Estimates, from a fitted model

Table. ML-estimated band gap [eV].
Cd₄Bi₂I₃: 1.5
K2TiAg8Se7: 1.2
LaCuN₅O₁₀: 2.7
EuMgGeSe₄: 2.1
orthorhombic CsZrAgS₃ (Cmcm): 1.8
orthorhombic NaY(WO₃)₂ (Pnma): 1.0
Na₂Tm₂CrCdO₈: 2.4
K0.4Rb1.6ReH9: 5.4
tetragonal BiOCl₀.₇₈Br₀.₂₂ (P4/nmm): 3.1
CrB₁₂O₂₀: 4.3
orthorhombic Ba₃Ho₂Sb₄S₁₆ (Pbcn): 2.1
Ni0.8Mg0.2GeO3: 4.0
ScH₁₁I₂O₆: 4.0
Si₀.₅C₉.₅H₈: 2.7
Sn0.94In0.06S: 1.1
Lu₀.₂Eu₀.₈Br₃: 2.6
Cu₂CdGeSeS₃: 1.9
Cd₀.₉₇Zn₀.₀₃Te: 1.5
MnIrO₃: 0.80
trigonal Tl₂Sn(SbS₃)₂ (P3̄): 1.5
ZnTe₀.₂₅S₀.₇₅: 2.9
tetragonal Hf₀.₉₉Zr₀.₀₁SiO₄ (I4₁/amd): 7.7
CuInTe: 0.8
Sn₀.₁₂Ca₀.₈₈O: 4.8
Al₇Sb₃P₄: 1.8
Ge₂.₉₂Ti₀.₀₈N₄: 3.2
PbSbO2Br0.95Cl0.05: 2.7
Na₂CuSbSe₂.₈₂S₀.₁₈: 1.4
AlTlTe₂: 1.3
Fe₀.₀₇₅Cd₀.₆₇₅In₂.₁Ag₀.₂Te₄: 0.8
Mg₀.₁Zn₀.₉As₂: 1.1
KNbTe₂O₇: 3.7